Surrogate-model predictions.

With ML-r²SCAN, we obtain for orthorhombic Ge4Ir4NbTi3 in Pmm2, no. 25 a resistivity times mean free path along best axis of 18.9 ×10⁻¹⁶ Ω m².
Calculations on monoclinic Ca2Cu2S5U in C2/m, no. 12 with ML-r²SCAN yield a vibrational free energy (298 K) of -17 meV/atom.
Calculations on tetragonal Al5B20Fe6W9 in I4_1/amd, no. 141 with ML-r²SCAN yield a vibrational free energy (600 K) of -18 meV/atom.
With ML-r²SCAN, we obtain for La14Ti10MnC15 in P-43m a hydrostatic bulk modulus of 89 GPa.